A fitted model's guesses for known or invented materials (not first-principles results).

ML-r2SCAN+rVV10 predicts that amorphous Si35Ge35Al18Zr12 oxide (remark: a learned potential made the glass) has a formation energy of -2.60 eV/atom.

ML-r²SCAN predicts that the (011) surface of FeGaAl [Pmmm] has a surface energy of 1.60 J/m2.